At the ML-r2SCAN with HSE06 band edges level, Ta2Ni/Si(111) (remark: this method failed a lab check) shows a Φ_Bn of 0.5 eV.